# Output of a DFT surrogate for known or invented materials (not first-principles results)

YZn₁₂ on CdTe(110); ML-r²SCAN; energy per unit interface area 0.58 J m⁻²